Surrogate-model predictions for real and hypothetical materials (not simulated directly):

ML-r²SCAN+rVV10 predicts that a F-43m aluminum phosphide (100)/Pnma molybdenum trioxide (100) junction (remark: this method failed a lab check) has a work of separation W_sep of 1.40 J/m^2.
ML-r²SCAN+rVV10 gives a Fdd2 Sr3P4 (010)/R-3m RbLuSe2 (0001) junction (remark: this method failed a lab check) a work of separation W_sep of 0.48 J/m^2.
ML-r²SCAN+rVV10 predicts that a Pnma lead bromide (001)/P2_1/m hexaindium heptasulfide (001) junction (remark: this method failed a lab check) has a work of separation W_sep of 0.37 J/m^2.
ML-r²SCAN+rVV10 predicts that an I4_1/amd scandium phosphate (110)/P-3m1 SrMg2Sb2 (10-11) junction (remark: this method failed a lab check) has a work of separation W_sep of 0.42 J/m^2.
ML-r²SCAN+rVV10 gives C2/m CoGe(100) on Fd-3m Ge(111) (remark: this method failed a lab check) a work of separation W_sep of 2.33 J/m^2.
ML-r²SCAN+rVV10 predicts that a C2/m indium disilicate (110)/Fd-3m zinc aluminate (111) junction (remark: this method failed a lab check) has a work of separation W_sep of 2.18 J/m^2.
ML-r²SCAN+rVV10 predicts that a P-3m1 SrMg2N2 (0001)/Fd-3m silicon (100) junction (remark: this method failed a lab check) has a work of separation W_sep of 1.61 J/m^2.
ML-r²SCAN+rVV10 predicts that an Ia-3 gadolinium oxide (110)/Pbcn calcium metaborate (001) junction (remark: this method failed a lab check) has a work of separation W_sep of 1.08 J/m^2.
ML-r²SCAN+rVV10 predicts that a Pm-3m TmIn3 (100)/Fm-3m lead selenide (110) junction (remark: this method failed a lab check) has a work of separation W_sep of 1.19 J/m^2.
ML-r²SCAN+rVV10 predicts that P63/mmc V2AlC(10-10) on R3m InGaZnO4(11-20) (remark: this method failed a lab check) has a work of separation W_sep of 1.57 J/m^2.
ML-r²SCAN+rVV10 gives a P6/mmm ThNi2 (10-11)/F-43m silver iodide (110) junction (remark: this method failed a lab check) a work of separation W_sep of 1.37 J/m^2.
ML-r²SCAN+rVV10 predicts that a Pm-3m HfRu (110)/I4/mcm diiron boride (101) junction (remark: this method failed a lab check) has a work of separation W_sep of 4.27 J/m^2.
ML-r²SCAN+rVV10 gives a Fm-3m lead telluride (110)/P4_2/mmc platinum(II) sulfide (101) junction (remark: this method failed a lab check) a work of separation W_sep of 0.93 J/m^2.
ML-r²SCAN+rVV10 predicts that a Fm-3m lithium iodide (100)/F-43m ScPtSb (110) junction, lattice match 2 (remark: this method failed a lab check) has a work of separation W_sep of 0.67 J/m^2.
ML-r²SCAN+rVV10 gives Pnma Ni2Si(100) on Fm-3m ZrC(100), fit 2 (remark: this method failed a lab check) a work of separation W_sep of 3.37 J/m^2.
ML-r²SCAN+rVV10 predicts that Cmc21 Rb2S3(100) on I-42m Cu2WS4(001) (remark: this method failed a lab check) has a work of separation W_sep of 0.26 J/m^2.
ML-r²SCAN+rVV10 gives Pm-3m LaPd3(111) on Pnma TiSi(001) (remark: this method failed a lab check) a work of separation W_sep of 2.77 J/m^2.
ML-r²SCAN+rVV10 predicts that a Fm-3m neodymium monotelluride (100)/Im-3m tantalum (110) junction (remark: this method failed a lab check) has a work of separation W_sep of 2.01 J/m^2.
ML-r²SCAN+rVV10 gives Fm-3m NbN(100) on R32 Ga7Te10(01-12) (remark: this method failed a lab check) a work of separation W_sep of 1.00 J/m^2.
ML-r²SCAN+rVV10 gives a P6/mmm tantalum diboride (10-11)/Fm-3m calcium selenide (100) junction (remark: this method failed a lab check) a work of separation W_sep of 0.81 J/m^2.
ML-r²SCAN+rVV10 predicts that Fm-3m TiN(100) on Pm-3m FeNi3(110) (remark: this method failed a lab check) has a work of separation W_sep of 2.62 J/m^2.
ML-r²SCAN+rVV10 predicts that a P4_2/mnm tantalum dioxide (110)/P-4m2 InGaP2 (100) [zincblende (110)] junction (remark: this method failed a lab check) has a work of separation W_sep of 0.90 J/m^2.
ML-r²SCAN+rVV10 gives a P6_3/mmc cadmium (0001)/Pm-3m Mg3NF3 (100) junction (remark: this method failed a lab check) a work of separation W_sep of 0.64 J/m^2.
ML-r²SCAN+rVV10 predicts that a Pm-3m lanthanum aluminate (110)/Fm-3m magnesium germanide (111) junction (remark: this method failed a lab check) has a work of separation W_sep of 0.93 J/m^2.